Machine-learning estimates, not calculations

alpha-quartz SiO2 (P3_221, No. 154), F_{O}–O_{Si} / ML-DFT-HSE06 / association energy for neutral defects (positive = bound): 4.8 eV
4H-SiC (P6_3mc, No. 186), Bi_{Si}–N_{C} / ML-DFT-HSE06 / association energy for (Bi_{Si}–N_{C})[+2] formed from Bi_{Si}[+1] + N_{C}[+1] (positive = bound): -0.47 eV